# Estimates from a network trained on simulations for possibly hypothetical materials (not simulated directly)

ML-r2SCANh run on LiCd4Ga3Cu2Se5S5 in P2_1/c (remark: without LO-TO splitting) finished: highest Γ-point phonon frequency = 384 cm-1
ML-DFT-r2SCAN run on Zr2O3(SeO3) in P2_1 (remark: without LO-TO splitting) finished: highest Γ-point phonon frequency = 846 cm-1
ML-r2SCANh run on Pb2TcO4 in P42/mbc (remark: without LO-TO splitting) finished: highest Γ-point phonon frequency = 682 cm-1
ML-r2SCAN+rVV10 run on MgBeHg2Te3S in P3 (remark: without LO-TO splitting) finished: highest Γ-point phonon frequency = 506 cm-1
ML-r2SCAN+U run on MgAs4O10 in Amm2 (remark: without LO-TO splitting) finished: highest Γ-point phonon frequency = 958 cm-1
ML-r2SCAN+U run on Ba2CaHgMn2F14 in C2/c (remark: without LO-TO splitting) finished: highest Γ-point phonon frequency = 593 cm-1
ML-DFT-r2SCAN run on LaCrO4F in C2/m (remark: without LO-TO splitting) finished: highest Γ-point phonon frequency = 990 cm-1
ML-DFT-HSE06 run on SrV2Se6 in Pnma (remark: without LO-TO splitting) finished: highest Γ-point phonon frequency = 349 cm-1
ML-DFT-r2SCAN run on Ca2HfSiO6 in P2_1/c (remark: without LO-TO splitting) finished: highest Γ-point phonon frequency = 840 cm-1
ML-r2SCAN+rVV10 run on Sr2PH in R-3m (remark: without LO-TO splitting) finished: highest Γ-point phonon frequency = 681 cm-1
ML-r2SCAN+rVV10 run on C12H21NO2 in P-1 (remark: without LO-TO splitting) finished: highest Γ-point phonon frequency = 3209 cm-1
ML-r2SCAN+U run on Zr4Ga2MoWO12 in P-1 (remark: without LO-TO splitting) finished: highest Γ-point phonon frequency = 693 cm-1
ML-DFT-r2SCAN run on PbB4O7 in Pmn21 (remark: without LO-TO splitting) finished: highest Γ-point phonon frequency = 1266 cm-1
ML-DFT-r2SCAN run on C2H6MgO6 in Pbca (remark: without LO-TO splitting) finished: highest Γ-point phonon frequency = 3602 cm-1
ML-r2SCANh run on MgBaCd2S4 in I-42m (remark: without LO-TO splitting) finished: highest Γ-point phonon frequency = 368 cm-1
ML-r2SCAN+rVV10 run on Sr2Li3Mg10Sn3P11 in Pa-3 (remark: without LO-TO splitting) finished: highest Γ-point phonon frequency = 399 cm-1
ML-DFT-r2SCAN run on Mg4SnGe2Rh2O12 in P-1 (remark: without LO-TO splitting) finished: highest Γ-point phonon frequency = 763 cm-1
ML-DFT-r2SCAN run on Ga2ZnS4 in Fd-3m (remark: without LO-TO splitting) finished: highest Γ-point phonon frequency = 386 cm-1
ML-r2SCAN+U run on PdF2 in P42/mnm (remark: without LO-TO splitting) finished: highest Γ-point phonon frequency = 447 cm-1
ML-r2SCAN+U run on FeSe(SeH) in Pnma (remark: without LO-TO splitting) finished: highest Γ-point phonon frequency = 1953 cm-1
ML-DFT-r2SCAN run on Bi8TiF6 in P1 (remark: without LO-TO splitting) finished: highest Γ-point phonon frequency = 398 cm-1
ML-DFT-r2SCAN run on Y3CoNiGe2 in Pnma (remark: without LO-TO splitting) finished: highest Γ-point phonon frequency = 259 cm-1
ML-DFT-r2SCAN run on SmCdTl in P6_3/mmc (remark: without LO-TO splitting) finished: highest Γ-point phonon frequency = 154 cm-1
ML-DFT-r2SCAN run on TlCaIO6 in P-31c (remark: without LO-TO splitting) finished: highest Γ-point phonon frequency = 703 cm-1